Predictions of a model fitted to DFT for known or invented materials.

When ZrGe on top of 4H-SiC(000-1) is calculated with ML-r²SCAN with HSE06 band edges (remark: this method failed a lab check), the electron barrier is 1.2 eV.
When Pt2Ga3 on top of Si(111), with segregated P is calculated with ML-r²SCAN with HSE06 band edges (remark: this method failed a lab check), the electron barrier is 0.5 eV.
We ran ML-r²SCAN with HSE06 band edges on Pd3B on top of Ga2AsSb(001) (remark: this method failed a lab check) and found that its electron barrier is 0.2 eV.
When NbTe2 on top of InGaP2(110) is calculated with ML-r²SCAN with HSE06 band edges (remark: this method failed a lab check), the electron barrier is 1.0 eV.
We ran ML-r²SCAN with HSE06 band edges on RhTe2 on top of SiGe(001) (remark: this method failed a lab check) and found that its electron barrier is 0.7 eV.
When RhIn on top of GaN(000-1) is calculated with ML-r²SCAN with HSE06 band edges (remark: this method failed a lab check), the electron barrier is 2.0 eV.
We ran ML-r²SCAN with HSE06 band edges on OsB2 on top of F-terminated diamond(110) (remark: this method failed a lab check) and found that its electron barrier is 1.1 eV.
We ran ML-r²SCAN with HSE06 band edges on Cu3Se2 on top of CdTe(001) (remark: this method failed a lab check) and found that its electron barrier is 0.6 eV.
When ScIr2 on top of GaP(001) is calculated with ML-r²SCAN with HSE06 band edges (remark: this method failed a lab check), the electron barrier is 0.9 eV.
We ran ML-r²SCAN with HSE06 band edges on CuAl2 on top of GaN(000-1) (remark: this method failed a lab check) and found that its electron barrier is 0.5 eV.
We ran ML-r²SCAN with HSE06 band edges on WIr3 on top of ZnS(001) (remark: this method failed a lab check) and found that its electron barrier is 1.3 eV.
We ran ML-r²SCAN with HSE06 band edges on IrO2 on Si(111), with segregated B (remark: this method failed a lab check) and found that its electron barrier is 0.6 eV.
When VPd2 on top of AlGaAs2(001) is calculated with ML-r²SCAN with HSE06 band edges (remark: this method failed a lab check), the electron barrier is 1.0 eV.
When ZrGa on top of GaAs(001) is calculated with ML-r²SCAN with HSE06 band edges (remark: this method failed a lab check), the electron barrier is 0.6 eV.
We ran ML-r²SCAN with HSE06 band edges on Ti2In5 on AlGaN2(000-1) (remark: this method failed a lab check) and found that its electron barrier is 1.8 eV.
When HfIr3 on top of N-terminated diamond(111) is calculated with ML-r²SCAN with HSE06 band edges (remark: this method failed a lab check), the electron barrier is 1.5 eV.
We ran ML-r²SCAN with HSE06 band edges on TiPt8 on top of 6H-SiC(000-1) (remark: this method failed a lab check) and found that its electron barrier is 0.8 eV.
When NbPtSi on 6H-SiC(0001) is calculated with ML-r²SCAN with HSE06 band edges (remark: this method failed a lab check), the electron barrier is 1.3 eV.
When Nb5Sb4 on InGaP2(110) is calculated with ML-r²SCAN with HSE06 band edges (remark: this method failed a lab check), the electron barrier is 0.9 eV.
We ran ML-r²SCAN with HSE06 band edges on TiGa3 on top of CdSe(10-10) (remark: this method failed a lab check) and found that its electron barrier is -0.2 eV.
We ran ML-r²SCAN with HSE06 band edges on ErZn12 on top of Ge(110) (remark: this method failed a lab check; 4f levels left out) and found that its electron barrier is 0.5 eV.
We ran ML-r²SCAN with HSE06 band edges on NbPd3 on top of SiGe(110) (remark: this method failed a lab check) and found that its electron barrier is 0.7 eV.
We ran ML-r²SCAN with HSE06 band edges on MoNi3 on top of GaSb(110) (remark: this method failed a lab check) and found that its electron barrier is 0.3 eV.
We ran ML-r²SCAN with HSE06 band edges on HfGe on top of β-Ga2O3(001) (remark: this method failed a lab check) and found that its electron barrier is 0.0 eV.
We ran ML-r²SCAN with HSE06 band edges on ZrC on top of InGaP2(110) (remark: this method failed a lab check) and found that its electron barrier is 0.7 eV.
We ran ML-r²SCAN with HSE06 band edges on FeGe on top of 6H-SiC(0001) (remark: this method failed a lab check) and found that its electron barrier is 0.9 eV.
When V2B3 on top of GaSb(001) is calculated with ML-r²SCAN with HSE06 band edges (remark: this method failed a lab check), the electron barrier is 0.4 eV.
When TaNi2 on top of Ge(001) is calculated with ML-r²SCAN with HSE06 band edges (remark: this method failed a lab check), the electron barrier is 0.6 eV.
We ran ML-r²SCAN with HSE06 band edges on WN on Ga2AsP(001) (remark: this method failed a lab check) and found that its electron barrier is 0.9 eV.
We ran ML-r²SCAN with HSE06 band edges on WC on Si(001), with segregated Zr (remark: this method failed a lab check) and found that its electron barrier is 0.4 eV.
When PdIn on β-Ga2O3(001) is calculated with ML-r²SCAN with HSE06 band edges (remark: this method failed a lab check), the electron barrier is 1.0 eV.
We ran ML-r²SCAN with HSE06 band edges on HfGe on GaN(0001) (remark: this method failed a lab check) and found that its electron barrier is 0.7 eV.